Source of all values: a machine-learned model estimating the named method's output, not calculations or measurements. Some random noise has been added.

Within the ML-estimated r²SCAN+rVV10 approximation, the relaxed separation work for polar orthorhombic hafnia-structured HfO2 (210) covered first with an amount of C equivalent to 1/3 ML and then with Pd (111) (remark: this method failed a lab check: a work of adhesion's change between two substrates) takes the value about 1.22 J m⁻².
We report the ML-estimated r2SCAN interfacial segregation energy for the Be-on-Si substitution at the interface of BaSi on Si (100) (remark: an idealized interface) as about -1.4 eV.
The ML-estimated HSE06 value of the pair binding energy for neutral defects (> 0 is attractive) for the Ba-N pair (Ba_Ge–N_Ge) in Ge is about 3.1 eV.
We report the ML-estimated r²SCAN+rVV10 relaxed separation work for an interface holding 1.2e15 atoms/cm² of Cl between Ag (111) and LaOBr (001) (remark: this method failed a lab check: a work of adhesion's change between two substrates) as 0.4 J m⁻².
Modelling Ta at an interstitial site where VCoSi meets Si (111) (remark: an idealized interface) with ML-estimated r2SCAN, one finds that the best-site segregation energy (interface minus semiconductor interior) is -2.52 eV.
Here the complex binding energy (energy cost of separating the pair) for neutral defects for Sn on Ge's site next to Ta on Ge's site in zinc-blende SiGe (F-43m, an ordered alloy) is given by ML-estimated HSE06 as 0.5 eV.
The ML-estimated r2SCAN prediction for the solute segregation energy (energy with the dopant at its preferred interface site less that with it in the semiconductor) of Fe at an interstitial site at the junction of LaOs2 (relaxed from COD 1537874) and Si (111) (remark: an idealized interface) is -2.10 eV.
ML-estimated r²SCAN+rVV10 puts the relaxed separation work for Pd (111) in contact with TiN (001) across an interface containing 4.5 C atoms per square nanometre (remark: this method has passed no lab check, and failed one on pairs that react) at 1.8 J m⁻².
We report the ML-estimated HSE06 sequential binding energy (energy with which the preformed neutral cluster holds one further neutral interstitial) for diamond cubic Si (Fd-3m) containing interstitial Ta attached to a vacant site bordered by two S in substitutional positions as about 2.3 eV.
The ML-estimated r2SCAN number for the best-site segregation energy (interface minus semiconductor interior) of substitutional In at the junction of La and Ge (100) (remark: an idealized interface) is -1.6 eV.
